Surrogate-model predictions

## Ga2O3 (space group C2/m), Al migration by the interstitial mechanism, β-phase, charge +1
ML-predicted HSE06 results
migration barrier: 1.02 eV

## MgO (space group Fm-3m), Mn migration by the vacancy mechanism, rock-salt, on Mg's site, paired with a vacancy of Mg, charge 0
ML-predicted HSE06 results
migration barrier: 2.8 eV

## rutile germanium oxide (space group P4_2/mnm), Mo hopping between interstitial positions, charge state +3
surrogate HSE06 results
migration barrier: 2.09 eV

## TiO2 (space group P42/mnm), Mo migration by the interstitial mechanism, rutile, charge +6
ML-estimated HSE06 results
migration barrier: 1.33 eV

## fluorite-type calcium difluoride (space group Fm-3m), S hopping between interstitial positions, charge state 0
surrogate HSE06 results
migration barrier: 0.71 eV

## bulk 2H-molybdenum(IV) sulfide (space group P6_3/mmc), He hopping between interstitial positions, charge state +2
ML-predicted r2SCAN results
migration barrier: 0.88 eV

## elemental silicon, diffusion of Si-site Fe via Si vacancies, charge state -2
ML-predicted HSE06 results
migration barrier: 1.64 eV

## diamond-cubic carbon (space group Fd-3m), Co hopping between interstitial positions, charge state +3
ML-r2SCAN results
migration barrier: 2.35 eV

## tetragonal strontium titanium oxide (space group I4/mcm), Ni hopping between interstitial positions, charge state +1
surrogate HSE06 results
migration barrier: 1.67 eV

## zinc(II) selenide, Mn hopping between interstitial positions, charge state +1
ML-predicted r2SCAN results
migration barrier: 0.65 eV

## SiC (space group F-43m), Mn migration by the interstitial mechanism, 3C, charge +3
ML-estimated r2SCAN results
migration barrier: 3.19 eV

## GaP (space group F-43m), N migration by the interstitial mechanism, zinc-blende, charge -1
surrogate r2SCAN results
migration barrier: 1.52 eV